Machine-learning estimates, not calculations

[surrogate HSE06] GaSb, mobile interstitial Ta, q = 0, zinc-blende: migration barrier = 1.47 eV
[surrogate HSE06] La2O3 (P-3m1), interstitial Ta carrying total charge +1, hexagonal: diffusion barrier = 1.37 eV
[ML-estimated r2SCAN] BAs (F-43m), interstitial titanium diffusion, zinc-blende, charge +2: migration enthalpy = 2.64 eV
[ML-r2SCAN] θ-Al2O3, substitutional Lu on the Al sublattice diffusing with a Al vacancy, q = -3: migration enthalpy = 2.75 eV
[ML-HSE06] Sc2O3, interstitial S in the -2 charge state, bixbyite: diffusion barrier = 1.78 eV
[ML-predicted r2SCAN] β-Ga2O3, C_i with charge +2: energy barrier for diffusion (excluding formation) = 1.28 eV
[ML-estimated r2SCAN] AlAs (F-43m), Ru(i) carrying total charge +1, zinc-blende: migration barrier = 1 eV
[estimated r2SCAN] 3C-SiC, interstitial Mn atom in the 0 charge state: migration barrier = 2.52 eV
[ML-predicted HSE06] silicon, Br(i) [-1]: migration barrier = 1.22 eV
[ML-predicted r2SCAN] cuprite Cu2O, diffusing N interstitials, q = +3: migration energy = 0.79 eV
[ML-estimated r2SCAN] fluorite CaF2, mobile interstitial S with charge -2: migration barrier = 1.12 eV
[surrogate r2SCAN] ZrSiO4, Sb_i(-1), zircon-type: migration enthalpy = 0.51 eV